# Neural-network predictions for possibly hypothetical materials

Formula	Functional	Remark	Work of separation [J/m²]
trigonal Li2CeP2(0001) covered by hexagonal MoN(10-10)	ML-r²SCAN+rVV10	this method failed a lab check	1.58
tetragonal ZnSnAs2(110) covered by hexagonal LiPd(10-10)	ML-r²SCAN+rVV10	this method failed a lab check	2.05